Estimates from a network trained on simulations for materials that may not exist.

crystal; symmetry; case; method; remark; (0/+) thermodynamic transition level above the valence band edge [eV]
InAlO3; P63/mmc; F incorporated on the O sublattice (FO); ML-r²SCAN with HSE06 band edges; further charges may be stable; 4.00
BaTi4O9; Pmmn; F incorporated on the O sublattice (FO); ML-HSE06; further charges may be stable; 3.81
ordered AgIn0.5Al0.5O2; P-3m1; F incorporated on the O sublattice (FO); ML-r²SCAN with HSE06 band edges; further charges may be stable; 1.95
BaTiO3; R3m; Sc incorporated on the Ti sublattice (ScTi); ML-DD-RSH-CAM; further charges may be stable; 0.83
BeGeN2; I-42d; interstitial N; ML-r²SCAN with HSE06 band edges; further charges may be stable; 2.12
BiPO4; P21/c; native P interstitial (P(i)); ML-HSE06; further charges may be stable; 3.82
La2MgO4; I4/mmm; interstitial Mg; ML-r²SCAN with HSE06 band edges; further charges may be stable; 3.96
ordered Cd0.5Zn0.5Se; Pmn21; Ga incorporated on the Cd sublattice (GaCd); ML-HSE06; further charges may be stable; 1.84
ZnGa2GeN4; I-42m; Fe incorporated on the Zn sublattice (FeZn); ML-r²SCAN with HSE06 band edges; further charges may be stable; 1.93
langasite-type Ca3Al3NbSi2O14; -; F incorporated on the O sublattice (FO); ML-DD-RSH-CAM; further charges may be stable; 5.77
Ba2GaGeN; P21/m; Cu interstitial (Cu(i)); ML-HSE06; further charges may be stable; 0.35
HgZn2Se3; Cc; interstitial H; ML-r²SCAN+rVV10 with HSE06 band edges; further charges may be stable; 1.39